* Os(0001) on Sb2O3(100) (valentinite structure): ML-r2SCAN+rVV10 with HSE06 band edges electron barrier 1.35 eV
* TiNi3/Si (001) contact, with segregated La: ML-r2SCAN interface energy 0.28 J/m²